Estimated by a model fitted to DFT

estimated r2SCAN+rVV10 run on Fd-3m LiGa(100) on Pm-3m LaPd3(111) finished: work per unit area to separate the interface into two free surfaces = 2.02 J/m2
estimated r2SCAN+rVV10 run on I4̄2d AgGaSe₂(110) grown on Fm3̄m NaH(100) finished: work per unit area to separate the interface into two free surfaces = 0.38 J/m2
estimated r2SCAN+rVV10 run on P6₃/mmc Lu(101̄0) grown on P6₃/mmc InSe(0001) (remark: this method failed a lab check: work of separation) finished: work per unit area to separate the interface into two free surfaces = 2.34 J/m2
estimated r2SCAN+rVV10 run on Pb(001)/W₅Si₃(101) (W5Si3 type) interface (remark: this method has passed no lab check, and failed one on pairs that react) finished: reversible work per unit area to separate the interface into two free surfaces = 1.9 J/m2
estimated r2SCAN+rVV10 run on Fd3̄m HfW₂(111) grown on Im3̄m Ra(110) finished: work per unit area to separate the interface into two free surfaces = 2.03 J/m2
estimated r2SCAN+rVV10 run on P6₃/mmc Na₃As(101̄0) grown on R3̄ MgTiO₃(0001) finished: work per unit area to separate the interface into two free surfaces = 1.49 J/m2
estimated r2SCAN+rVV10 run on P6/mmm YB₂(101̄1) grown on Pnma SrCaGe(001) (remark: this method failed a lab check: work of separation) finished: work per unit area to separate the interface into two free surfaces = 1.21 J/m2
estimated r2SCAN+rVV10 run on P4/nmm Ta2Se(001) on Aea2 Si2CN4(100) (remark: this method failed a lab check: work of separation) finished: work per unit area to separate the interface into two free surfaces = 0.52 J/m2
estimated r2SCAN+rVV10 run on Im3̄m K(111) grown on C222₁ Y₃TaO₇(110) (remark: this method failed a lab check: work of separation) finished: work per unit area to separate the interface into two free surfaces = 0.65 J/m2
estimated r2SCAN+rVV10 run on Pm3̄m HoTl(110) grown on P3̄m1 MgO₂H₂(0001) (remark: this method failed a lab check: work of separation) finished: work per unit area to separate the interface into two free surfaces = 0.71 J/m2
estimated r2SCAN+rVV10 run on Pmc2₁ AlGaN₂(100) [wurtzite (11-20)] grown on Fm3̄m RbF(100) finished: work per unit area to separate the interface into two free surfaces = 0.57 J/m2
estimated r2SCAN+rVV10 run on Cmcm BaPd(010) grown on Pnma SnS(100) (remark: this method failed a lab check: work of separation) finished: work per unit area to separate the interface into two free surfaces = 0.71 J/m2
estimated r2SCAN+rVV10 run on Pa3̄ PdAs₂(100) grown on P2₁/m ZrS₃(001) (remark: this method failed a lab check: work of separation) finished: work per unit area to separate the interface into two free surfaces = 0.3 J/m2
estimated r2SCAN+rVV10 run on P63/mmc Zr(0001) on P-3m1 BaMg2As2(0001) (remark: this method failed a lab check: work of separation) finished: work per unit area to separate the interface into two free surfaces = 1.59 J/m2
estimated r2SCAN+rVV10 run on I4/mmm Hf3Te2(001) on Pm-3m RuAl(100) finished: work per unit area to separate the interface into two free surfaces = 2.1 J/m2
estimated r2SCAN+rVV10 run on Cmmm BiTi₈O₇(010) grown on I4/mmm Gd₂BiO₂(001) finished: work per unit area to separate the interface into two free surfaces = 2.91 J/m2
estimated r2SCAN+rVV10 run on TiAl(101)/GeO₂(110) (rutile structure) interface (remark: this method failed a lab check: a work of adhesion's change between two substrates) finished: reversible work per unit area to separate the interface into two free surfaces = 2.21 J/m2
estimated r2SCAN+rVV10 run on Pm-3m SrHg(100) on I4/mmm VNi3(101) finished: work per unit area to separate the interface into two free surfaces = 2.96 J/m2
estimated r2SCAN+rVV10 run on Fm3̄m HfO₂(110) grown on P6₃mc AlN(112̄0) finished: work per unit area to separate the interface into two free surfaces = 2.24 J/m2
estimated r2SCAN+rVV10 run on I4₁/amd TbPO₄(110) grown on P3̄m1 SnSe₂(0001) finished: work per unit area to separate the interface into two free surfaces = 0.22 J/m2
estimated r2SCAN+rVV10 run on I4/mmm TiH₂(101) grown on Pbam Ru₅Si₃(010) finished: work per unit area to separate the interface into two free surfaces = 3.11 J/m2
estimated r2SCAN+rVV10 run on Pd(111)/Ga₂O₃(112̄0) (corundum structure) interface (remark: this method failed a lab check: a work of adhesion's change between two substrates) finished: reversible work per unit area to separate the interface into two free surfaces = 1.49 J/m2
estimated r2SCAN+rVV10 run on Pm3̄m Cu₃Au(111) grown on P3̄m1 PtTe₂(0001) finished: work per unit area to separate the interface into two free surfaces = 1.29 J/m2
estimated r2SCAN+rVV10 run on Pm3̄m FeCo(110) grown on F4̄3m CdTe(110) (remark: this method failed a lab check: work of separation) finished: work per unit area to separate the interface into two free surfaces = 1.47 J/m2
estimated r2SCAN+rVV10 run on R-3m PdCoO2(01-12) on F-43m ZrCoBi(110) (remark: this method failed a lab check: work of separation) finished: work per unit area to separate the interface into two free surfaces = 2.8 J/m2
estimated r2SCAN+rVV10 run on P6₃/mmc Cd(0001) grown on I4̄2d CuPN₂(100) (remark: this method failed a lab check: work of separation) finished: work per unit area to separate the interface into two free surfaces = 1.48 J/m2
estimated r2SCAN+rVV10 run on R3̄c RhF₃(0001) grown on R3̄c Al₂O₃(0001) finished: work per unit area to separate the interface into two free surfaces = 3.36 J/m2
estimated r2SCAN+rVV10 run on Pm3̄m PrMg(100) grown on P4/mmm FeNi(100) finished: work per unit area to separate the interface into two free surfaces = 3.21 J/m2
estimated r2SCAN+rVV10 run on R3̄m Pt₂Te₃(0001) grown on P4₂/nmc ZrO₂(100) (remark: this method failed a lab check: work of separation) finished: work per unit area to separate the interface into two free surfaces = 0.51 J/m2
estimated r2SCAN+rVV10 run on Pm3̄m ScPd₃(100) grown on Im3̄m Na(110) finished: work per unit area to separate the interface into two free surfaces = 1.7 J/m2
estimated r2SCAN+rVV10 run on I4̄3d Y₂C₃(110) grown on Pa3̄ PdAs₂(110) finished: work per unit area to separate the interface into two free surfaces = 2.43 J/m2
estimated r2SCAN+rVV10 run on Fm-3m HfB12(100) on P42/nmc HfO2(001) (remark: this method failed a lab check: work of separation) finished: work per unit area to separate the interface into two free surfaces = 2.36 J/m2